Predictions of a model fitted to DFT for real and hypothetical materials (not simulated directly):

compound  symmetry  method  remark  result
non-crystalline Si0.82Ta0.12Mg0.06O2  -  an ML model of a learned potential  -  mass density (ρ) 2.82 g/cm³
non-crystalline Se0.7As0.16Sb0.08S0.06  -  an ML model of a learned potential  -  mass density (ρ) 4.31 g/cm³
Ni15CuAl4  P4/mmm  ML-r²SCAN  -  shear elastic modulus 97 GPa
La12Co5In(010)  Immm  ML-RPBE  -  RPBE-calculated adsorption energy E_ads for CO -1.95 eV
Ba3Pt3O8  Cmcm  ML-r2SCAN+rVV10  -  predicted VBM–CBM gap 0.00 eV
Zn(0001) on CoSi(001) (FeSi structure)  -  ML-r2SCAN+rVV10  this method failed a lab check  separation work 2.02 J/m^2
Cs4KNaPa2Se8  P2/m  ML-r2SCAN+rVV10  -  CBM effective mass 12.0 m_e
LiZnF3  Pnma  ML-r²SCAN  without LO-TO splitting  maximum zone-center phonon frequency (no LO-TO splitting) 526 cm^-1
TmThPaO6  Imm2  ML-HSE  4f levels left out  predicted VBM–CBM gap 4.64 eV
Nb2AgAu  C2/m  ML-r²SCAN  -  plasma frequency 5.26 eV
Ga2Se5  C2/c  ML-HSE06+D3  -  predicted VBM–CBM gap 2.03 eV
Cs3Ce2SbSe6  C2/m  ML-r2SCAN+rVV10  -  hole effective mass mp* 34 m_e
non-crystalline Fe0.71Co0.13Zr0.09S0.07  -  ML-r²SCAN  a learned potential made the glass  mass density (ρ) 7.44 g/cm³
Y3Se  R-3m  ML-r2SCAN+rVV10  -  compression modulus 53 GPa
NaZn3(H2PO4)(PO4)2  C2/c  ML-HSE  -  predicted VBM–CBM gap 6.13 eV
Ag4PdB3(0001)  R-3m  ML-r²SCAN  -  surface energy 0.88 J/m^2